A fitted model's guesses for possibly hypothetical materials (not first-principles results).

Compound & Space group & Theory & Remark & Result \\
\hline
C6H6Cu2S6 & No. 12 & ML-r²SCAN and r²SCAN+rVV10 & - & electronic polarizability α_e 21.1 Å³ per formula unit \\
Al2GaMg5 & No. 63 & ML-DFT-r2SCAN & - & highest plasma frequency ω_p in any direction 6.67 eV \\
Au2ScSm2 & No. 127 & ML-DFT-r2SCAN & - & ρλ product along the best axis 16.4 ×10⁻¹⁶ Ω m² \\
NaRbSe2O7 & No. 2 & ML-DFT-r2SCAN & - & estimated E_g (direct) 4.16 eV \\
MoCs2H6 & No. 164 & ML-r²SCAN+U & - & magnetisation μ_0M 0.018 T \\
Zn2SnLa2 & No. 127 & ML-DFT-r2SCAN & - & reflectivity (650 nm) 58.3 % \\
Be (0001) bonded to MgSiN2 (100) (β-NaFeO2 type) & - & ML-r²SCAN+rVV10 & this method failed a lab check & contact angle (CA) 89 deg \\
K16Ti6Zn2Cr2F47 & Cm & ML-r²SCAN+U shifted to the HSE06 gap & - & threshold energy for direct absorption of 1 per micrometer 2.92 eV \\